NaSi (sodium monosilicide) (No. 15), P<sub>Si</sub> center, in the growth that favours it most; ML-r2SCAN with HSE06 band edges (remark: further charges may be stable); formation energy with Fermi level in mid gap 0.93 eV
CuGeInS<sub>4</sub> (No. 82), (100)-oriented surface, from the bulk band edges; ML-r2SCAN+rVV10; ionization energy 6.31 eV
Nb-V compound Nb<sub>8</sub>V (No. 139), Nb–V antisite pair, charge: 0; ML-r2SCAN; energy to exchange two nearby atoms -0.02 eV
amorphous SiO2/HfO2 with an oxide layer of 50% V and 50% Te; ML-r2SCAN (remark: a learned potential made the glass; this method failed a lab check; the HfO2 is largely crystalline); threshold shift -0.642 V
RuAl (110) in contact with wolframite-type InTaO<sub>4</sub> (010); ML-r2SCAN+rVV10 with HSE06 band edges; electron barrier 1.58 eV
I-42m Cu<sub>2</sub>HgGeS<sub>4</sub> (001) contacted by Pm-3m TiIr<sub>3</sub> (110); ML-r2SCAN+rVV10 with HSE06 band edges (remark: this method failed a lab check); electron barrier 0.43 eV
interface between TaTi and a-HfO<sub>2</sub>; ML-r2SCAN (remark: a learned potential made the glass; this method failed a lab check); effective work function 3.64 eV
BaHf<sub>2</sub>O<sub>5</sub> (barium hafnium oxide) (No. 12); ML-r2SCAN; static permittivity 27.6
Fm-3m GdSb(100) on Fm-3m SrO(100); ML-r2SCAN+rVV10 with HSE06 band edges (remark: this method failed a lab check; 4f levels left out); electron barrier 1.60 eV
In<sub>4</sub>IrTe<sub>3</sub> (indium iridium telluride) (No. 11), (001)-oriented surface; ML-r2SCAN+rVV10; work function 4.55 eV
CGe<sub>2</sub>LaMn<sub>2</sub> (No. 123); ML-r2SCAN; predicted band gap 0.00 eV
amorphous Sb24Ge27Se49; ML-r2SCAN with HSE06's shift (remark: a learned potential made the glass; this method failed a lab check); predicted Tauc gap 0.85 eV
B<sub>3</sub>Cu<sub>6</sub>O<sub>12</sub>Ra<sub>2</sub>Sr (No. 8); ML-HSE06; predicted band gap 0.68 eV
Fm-3m YB12(111) on R-3 MgPSe3(0001); ML-r2SCAN+rVV10 with HSE06 band edges (remark: this method failed a lab check); electron barrier 1.63 eV
Ge<sub>2</sub>Se<sub>6</sub>Ti (No. 12); ML-r2SCAN and r2SCAN+rVV10; static permittivity 27.1
a-B<sub>0.62</sub>Sr<sub>0.38</sub>O<sub>1.31</sub>; ML-r2SCAN+rVV10 (remark: a learned potential made the glass); density 3.36 g/cm³